{"formula": "InU6Sn4", "sg": "R-3m, #166", "xc": "ML-DFT-r2SCAN", "lowest Drude plasma frequency [eV]": 1.42}